Properties predicted by machine learning for known or invented materials

Pd6AuSn2 (C2/m, monoclinic) by ML-r2SCAN meta-GGA → intraband plasma frequency 5.61 eV
amorphous Si71Mg19Y10 oxide by ML-r2SCAN+rVV10 (remark: a learned potential made the glass) → ΔEf -3.06 eV per atom
Al0.3125Ga0.6875As/AlAs0.3125P0.6875 on GaAs(001) by ML-HSE06 with spin–orbit coupling (remark: this method failed a lab check) → conduction band offset of the second layer with respect to the first layer -0.46 eV
non-crystalline (Nb2O5)0.35(TiO2)0.386(SiO2)0.186(La2O3)0.079 by ML-r2SCAN meta-GGA (remark: a learned potential made the glass) → static dielectric constant ε0 21.5
Ti4SnS8 (R-3m, rhombohedral) by ML-r2SCAN meta-GGA → K0 44.8 GPa
Ca3Au4Bi (R-3m, rhombohedral) by ML-r2SCAN meta-GGA → formation enthalpy -0.74 eV per atom
monolayer ZrS2 supported on Mg(0001) by ML-r2SCAN+rVV10 with HSE06 band edges (remark: this method failed a lab check) → ΦBn 0.34 eV
interface of K0.5Ag0.5SbO3 with CaSnO3, (001) orientation, at the in-plane lattice constant of GdScO3 by an ML model of a dielectric-dependent hybrid with spin–orbit coupling (remark: this method failed a lab check) → valence band offset of the first layer with respect to the second layer 1.19 eV